Machine-learning estimates, not calculations

estimated DFT-HSE06 gives a S dopant on a C site neighboring a S dopant on a C site in 4H-SiC a binding energy E_b for (S(C)–S(C))⁺¹ formed from S(C)⁰ + S(C)⁺¹ (isolated defects minus complex) of 0.33 eV. ML-DFT-HSE06 gives N in an interstitial position neighboring Li in an interstitial position in monoclinic HfO2 [P21/c] a binding energy E_b for neutral defects (isolated defects minus complex) of 3.49 eV. ML-predicted DFT-HSE06 predicts that H in an interstitial position neighboring a Te dopant on an O site in monoclinic ZrO2 [P21/c] has a binding energy E_b for (Te(O)–H(i))⁺⁵ formed from Te(O)⁺⁴ + H(i)⁺¹ (isolated defects minus complex) of -0.21 eV. ML-predicted DFT-HSE06 predicts that a Ti dopant on a Ga site neighboring a Cl dopant on a N site in hexagonal GaN has a binding energy E_b for neutral defects (isolated defects minus complex) of 0.54 eV. estimated DFT-HSE06 predicts that a Mg dopant on a B site neighboring a Cl dopant on a N site in h-BN has a binding energy E_b for (Cl(N)–Mg(B))⁻¹ formed from Cl(N)⁰ + Mg(B)⁻¹ (isolated defects minus complex) of 1.59 eV. ML-predicted DFT-HSE06 predicts that a Ga dopant on a Ge site neighboring an As dopant on a Ge site in rutile GeO2 has a binding energy E_b for neutral defects (isolated defects minus complex) of 3.97 eV. ML-estimated DFT-HSE06 predicts that K in an interstitial position neighboring a Si vacancy in hafnon (HfSiO4) has a binding energy E_b for neutral defects (isolated defects minus complex) of 7.57 eV. surrogate DFT-HSE06 gives S on O's site next to W on Ga's site in beta-Ga2O3 [C2/m] a binding energy E_b for (S(O)–W(Ga))⁺² formed from S(O)⁰ + W(Ga)⁺² (isolated defects minus complex) of -0.17 eV. surrogate DFT-HSE06 gives Be in an interstitial position neighboring a Sn dopant on an Al site in alpha-Al2O3 a binding energy E_b for E_F at midgap (isolated defects minus complex) of -0.87 eV. ML-predicted DFT-HSE06 gives a S dopant on an O site neighboring a N dopant on an O site in wurtzite ZnO a binding energy E_b for (N(O)–S(O))⁰ formed from N(O)⁰ + S(O)⁰ (isolated defects minus complex) of 0.19 eV. ML-estimated DFT-HSE06 predicts that a W dopant on a Zr site neighboring an In dopant on a Zr site in HfZrO4 (hafnium zirconium oxide) [Pc] (ordered alloy structure) has a binding energy E_b for (In(Zr)–W(Zr))⁻⁴ formed from In(Zr)⁻¹ + W(Zr)⁻³ (isolated defects minus complex) of -0.25 eV. estimated DFT-HSE06 gives Nb on W's site next to interstitial Cu in 2H-WS2 [P63/mmc] a binding energy E_b for neutral defects (isolated defects minus complex) of 1.89 eV. estimated DFT-HSE06 gives Li in an interstitial position neighboring a Ga dopant on an In site in cubic In2O3 a binding energy E_b for Fermi level at the host's own trapped hole's level (isolated defects minus complex) of 0.08 eV. ML-predicted DFT-HSE06 gives a La dopant on an In site neighboring a Be dopant on an In site in cubic InP [F-43m] a binding energy E_b for (Be(In)–La(In))⁻¹ formed from Be(In)⁻¹ + La(In)⁰ (isolated defects minus complex) of 0.2 eV. ML-predicted DFT-HSE06 predicts that a W dopant on a Zn site neighboring a N dopant on an O site in InGaZnO4 (indium gallium zinc oxide) [P2/m] (ordered alloy structure) has a binding energy E_b for (N(O)–W(Zn))⁺⁸ formed from N(O)⁺⁴ + W(Zn)⁺⁴ (isolated defects minus complex) of -3.21 eV. ML-DFT-HSE06 gives H in an interstitial position neighboring a Mg dopant on a Be site in α-BeO a binding energy E_b for neutral defects (isolated defects minus complex) of 0.27 eV. estimated DFT-HSE06 predicts that vanadium in an interstitial position neighboring a Si vacancy in α-quartz SiO2 [P3221] has a binding energy E_b for (V(Si)–vanadium(i))⁻³ formed from V(Si)⁻⁴ + vanadium(i)⁺¹ (isolated defects minus complex) of 5.44 eV. surrogate DFT-HSE06 predicts that Mn in an interstitial position neighboring a Ca dopant on a Zn site in zinc blende ZnTe has a binding energy E_b for E_F at midgap (isolated defects minus complex) of 0.24 eV. estimated DFT-HSE06 predicts that Mn in an interstitial position neighboring a substitutional Sn impurity in diamond cubic Si has a binding energy E_b for (Sn(Si)–Mn(i))⁺¹ formed from Sn(Si)⁰ + Mn(i)⁺¹ (isolated defects minus complex) of 0.17 eV. estimated DFT-HSE06 gives F in an interstitial position neighboring a Be dopant on a Ge site in zinc blende SiGe (ordered alloy structure) a binding energy E_b for (Be(Ge)–F(i))⁻¹ formed from Be(Ge)⁻² + F(i)⁺¹ (isolated defects minus complex) of 1.48 eV. estimated DFT-HSE06 predicts that an As vacancy neighboring a Ti dopant on a Ga site in zinc blende GaAs [F-43m] has a binding energy E_b for (Ti(Ga)–V(As))⁻² formed from Ti(Ga)⁰ + V(As)⁻¹ + e⁻ (isolated defects minus complex) of 0.8 eV. ML-DFT-HSE06 predicts that a Sr dopant on a Si site neighboring an In dopant on a Si site in Si2N2O [Cmc21] has a binding energy E_b for (In(Si)–Sr(Si))⁻² formed from In(Si)⁻¹ + Sr(Si)⁻¹ (isolated defects minus complex) of -0.23 eV. estimated DFT-HSE06 predicts that Cu in an interstitial position neighboring a substitutional Si impurity in diamond-cubic Ge [Fd-3m] has a binding energy E_b for (Si(Ge)–Cu(i))⁺¹ formed from Si(Ge)⁰ + Cu(i)⁺¹ (isolated defects minus complex) of 0.04 eV. estimated DFT-HSE06 predicts that a Te dopant on a N site neighboring a Be dopant on a Si site in β-Si3N4 [P63/m] has a binding energy E_b for (Be(Si)–Te(N))⁺³ formed from Be(Si)⁰ + Te(N)⁺² + h⁺ (isolated defects minus complex) of 4.64 eV.